Machine-learning estimates, not calculations

According to ML-estimated r2SCAN+rVV10, hexagonal Zn(10-10) on top of orthorhombic Ni₂Si(100) has a work of interfacial separation of 2.98 J/m^2.
According to ML-estimated r2SCAN+rVV10, cubic FeNi₃(111) on top of cubic YPt₃(111) has a work of interfacial separation of 3.58 J/m^2.
At the ML-estimated r2SCAN+rVV10 level, tetragonal MnPt(001) on top of hexagonal PtSn(10-10) shows a work of interfacial separation of 2.63 J/m^2.
According to ML-estimated r2SCAN+rVV10, hexagonal Mg(10-11) on top of cubic MgPd(110) has a work of interfacial separation of 2.04 J/m^2.
At the ML-estimated r2SCAN+rVV10 level, tetragonal Ni₃P(101) on top of tetragonal In(101) shows a work of interfacial separation of 2.31 J/m^2.
According to ML-estimated r2SCAN+rVV10, hexagonal Pt₂Si₃(0001) on top of hexagonal NdGa₂(0001) has a work of interfacial separation of 3.05 J/m^2.
At the ML-estimated r2SCAN+rVV10 level, Fm-3m Ag(100) on I41md NbAs(103) shows a work of interfacial separation of 1.7 J/m^2.
At the ML-estimated r2SCAN+rVV10 level, cubic CoSi(100) on top of cubic PrMg₂(111) shows a work of interfacial separation of 2.9 J/m^2.
According to ML-estimated r2SCAN+rVV10, monoclinic CoGe(100) on top of cubic Ta₃Al₂C(110) has a work of interfacial separation of 4.08 J/m^2.
According to ML-estimated r2SCAN+rVV10, Fm-3m Rh2P(100) on P-6m2 LiPd(0001) has a work of interfacial separation of 3.07 J/m^2.
At the ML-estimated r2SCAN+rVV10 level, Fm-3m RbI(100) on Fm-3m BaS(100) shows a work of interfacial separation of 0.24 J/m^2.
According to ML-estimated r2SCAN+rVV10, rhombohedral Bi(0001) on top of cubic LiGa(111) has a work of interfacial separation of 0.56 J/m^2.
At the ML-estimated r2SCAN+rVV10 level, cubic Fe(110) on top of trigonal Ni₂In₃(01-11) shows a work of interfacial separation of 2.65 J/m^2.
At the ML-estimated r2SCAN+rVV10 level, hexagonal Mg(0001) on top of rhombohedral UO₂F₂(0001) (remark: this method failed a lab check: work of separation) shows a work of interfacial separation of 1.14 J/m^2.
According to ML-estimated r2SCAN+rVV10, Pca21 ZrO2(100) on P-1 HfZrO4(001) [baddeleyite (001)] has a work of interfacial separation of 3.56 J/m^2.
According to ML-estimated r2SCAN+rVV10, cubic Ag(110) on top of rhombohedral Ni₃C(10-14) has a work of interfacial separation of 2.94 J/m^2.
According to ML-estimated r2SCAN+rVV10, cubic V(100) on top of tetragonal Ni₃P(110) has a work of interfacial separation of 4.74 J/m^2.
At the ML-estimated r2SCAN+rVV10 level, Cmcm Gd3NbO7(100) on Pnnm CaCl2(010) shows a work of interfacial separation of 1.15 J/m^2.
At the ML-estimated r2SCAN+rVV10 level, cubic MgAu(110) on top of hexagonal WB₂(0001) shows a work of interfacial separation of 3.39 J/m^2.
According to ML-estimated r2SCAN+rVV10, monoclinic SrGa₄O₇(100) on top of trigonal SrMg₂N₂(10-11) has a work of interfacial separation of 1.98 J/m^2.
According to ML-estimated r2SCAN+rVV10, Na(110) on a Mo₂C(101) substrate (remark: this method has passed no lab check, and failed one on pairs that react) has a work of separation (WoS) of 1.42 J/m^2.
At the ML-estimated r2SCAN+rVV10 level, hexagonal C(0001) on top of tetragonal ZrH₂(101) shows a work of interfacial separation of 0.45 J/m^2.
At the ML-estimated r2SCAN+rVV10 level, cubic LaCd(100) on top of orthorhombic Ta₃N₅(001) (remark: this method failed a lab check: work of separation) shows a work of interfacial separation of 2.85 J/m^2.
According to ML-estimated r2SCAN+rVV10, Mo(110) on LaGaO3(100) (orthorhombic perovskite structure) (remark: this method failed a lab check: a work of adhesion's change between two substrates) has a work of separation (WoS) of 2.49 J/m^2.
According to ML-estimated r2SCAN+rVV10, monoclinic BaBiO₃(111) on top of cubic C(110) has a work of interfacial separation of 2.39 J/m^2.
At the ML-estimated r2SCAN+rVV10 level, hexagonal Mg(0001) on top of tetragonal CdAs₂(110) (remark: this method failed a lab check: work of separation) shows a work of interfacial separation of 0.93 J/m^2.
At the ML-estimated r2SCAN+rVV10 level, orthorhombic PtGe(001) on top of cubic LaRh₂(100) shows a work of interfacial separation of 3.02 J/m^2.
According to ML-estimated r2SCAN+rVV10, Fm-3m NaCl(100) on I41/amd ScPO4(110) has a work of interfacial separation of 0.31 J/m^2.
According to ML-estimated r2SCAN+rVV10, tetragonal NbAs(001) on top of hexagonal Na₃Sb(0001) (remark: this method failed a lab check: work of separation) has a work of interfacial separation of 1.17 J/m^2.
At the ML-estimated r2SCAN+rVV10 level, Fm-3m DyH2(110) on P4/mmm CoPt(100) shows a work of interfacial separation of 3.36 J/m^2.
At the ML-estimated r2SCAN+rVV10 level, Pm-3m YbPd(110) on P42/mnm ZnF2(101) (remark: this method failed a lab check: work of separation) shows a work of interfacial separation of 1.46 J/m^2.
According to ML-estimated r2SCAN+rVV10, cubic PrHg(110) on top of rhombohedral RbHoO₂(0001) (remark: this method failed a lab check: work of separation) has a work of interfacial separation of 0.28 J/m^2.